Estimates, from a fitted model

# ML-estimated total thermal conductivity [W/(m K)]
BaMo3Se4, 1.56
europium rhenium boride (EuRe6B6), 13.0
strontium praseodymium oxide (Sr4Pr2O7), 1.42
iron silver oxide (Fe5AgO8), 5.1
EuIn2SiSe6 (R3), 0.75
strontium tin hafnium oxide (Sr2SnHfO6), 3.97
nickel arsenide (NiAs3), 16.2
TmSbPd, 3.04